# A fitted model's guesses for known or invented materials (not first-principles results)

Within ML-DFT (r2SCAN), NbRuPtCu (space group Pmmm) is found to have an energy of formation of -0.37 eV per atom.